Estimated by a model fitted to DFT

Task: estimate the ML-estimated r²SCAN+rVV10 result for Fm-3m Rh2P(110) on Pm-3m Ti3InN(100).
Answer: work of separation 3.4 J/m²